# Approximate values from a learned model (not simulated directly)

ML-r2SCAN, quasi-harmonic to first order gives TiZr6Y17O36 (P1) a r2SCAN-calculated average linear thermal expansivity at T = 300 K of 7 ppm/K.

ML-r2SCAN, quasi-harmonic to first order predicts that PbTlSc2Y (P-3) has a r2SCAN-calculated average linear thermal expansivity at T = 300 K of 12 ppm/K.

ML-r2SCAN+rVV10, quasi-harmonic to first order predicts that ZrW3Ge4 (R-3m) has a r2SCAN-calculated average linear thermal expansivity at T = 300 K of 8 ppm/K.

ML-r2SCAN gives InTi3C (Pm-3m) an average linear thermal expansivity at T = 300 K of 7 ppm/K.